Calculated results with some random noise added

Q: What does approximate HSE give for C on O's site next to interstitial Cu in alpha-Al2O3 (R-3c) (remark: the host may rearrange around C_O–Cu_i(-3); a level of C_O–Cu_i may be missing)?
A: The E_CBM - E(1-/3-) is -0.02 eV.